ML-r2SCAN meta-GGA gives ZrNiB2 (No. 63) a shear modulus μ of 174 GPa.
ML-DFT-LDA predicts that Hf2S3 (C2/m) has a shear modulus μ of 59 GPa.